Estimated by a model fitted to DFT

tetragonal CoGa₃(111)/cubic TiRu(111) was studied in ML-predicted r²SCAN+rVV10, where its work of separation equals 4.36 J/m².

tetragonal MoSi₂(101)/orthorhombic CaSO₄(100) was studied in ML-predicted r²SCAN+rVV10 (remark: this method failed a lab check: work of separation), where its work of separation equals 0.43 J/m².

the Mo(110)–Al-terminated γ-LiAlO2-type LiAlO₂(101) interface was studied in ML-predicted r²SCAN+rVV10 (remark: this method failed a lab check: a work of adhesion's change between two substrates), where its work of separation equals 2.14 J/m².

Within ML-predicted r²SCAN+rVV10, rhombohedral ZnSnF₆(011̄2)/perovskite GdScO₃(110) is found to have a work of separation of 1.16 J/m².

Pm-3m TmIn3(110) on F-43m ScNiBi(110) was studied in ML-predicted r²SCAN+rVV10 (remark: this method failed a lab check: work of separation), where its work of separation equals 2.26 J/m².

Within ML-predicted r²SCAN+rVV10, P63/mmc Ti3Al(10-10) on Cmcm ZrSi(001) is found to have a work of separation of 3.25 J/m².

MAX-phase Ti₂AlN(0001)/cubic CdSe(111)A was studied in ML-predicted r²SCAN+rVV10 (remark: this method failed a lab check: work of separation), where its work of separation equals 2.73 J/m².

tetragonal WSi₂(110)/orthorhombic PtSi(100) was studied in ML-predicted r²SCAN+rVV10, where its work of separation equals 3.03 J/m².